At the ML-r²SCAN level, a-SiSrScON (17.1 at.% Si, 12.5 at.% Sr, 12.1 at.% Sc, 45.5 at.% O and 12.8 at.% N) (remark: a learned potential made the glass) shows an estimated E_gap (incl. tail states) of 3.24 eV.
At the ML-r2SCAN+D3 level, a-Te-Ge-Al-In-Se (30 at.% Ge, 18 at.% Al, 6 at.% In and 3 at.% Se, balance Te) (remark: a learned potential made the glass) shows an estimated bandgap without tail states of 1.28 eV.
According to ML-HSE, amorphous Sb86Sc14 oxide (remark: a learned potential made the glass) has an estimated E_gap (incl. tail states) of 3.58 eV.
At the ML-HSE level, amorphous aluminum scandium silicon oxide (Sc/(Al+Sc+Si) = 0.36, Si/(Al+Sc+Si) = 0.15) (remark: a learned potential made the glass) shows an estimated E_gap (incl. tail states) of 5.43 eV.
At the ML-HSE level, amorphous silicon strontium magnesium lanthanum oxide (Sr/(Si+Sr+Mg+La) = 0.26, Mg/(Si+Sr+Mg+La) = 0.07, La/(Si+Sr+Mg+La) = 0.05) (remark: a learned potential made the glass) shows an estimated E_gap (incl. tail states) of 5.52 eV.
According to ML-HSE, a-S-Se-As-Ge (30 at.% Se, 22 at.% As and 11 at.% Ge, balance S) (remark: a learned potential made the glass) has an estimated bandgap without tail states of 2.64 eV.
According to ML-r²SCAN, amorphous Si65Sr18Ta17 oxide (remark: a learned potential made the glass) has an estimated E_gap (incl. tail states) of 4.02 eV.
At the ML-r²SCAN level, a-TaSiON (17.5 at.% Ta, 16.2 at.% Si, 46.4 at.% O and 19.9 at.% N) (remark: a learned potential made the glass) shows an estimated E_gap (incl. tail states) of 2.45 eV.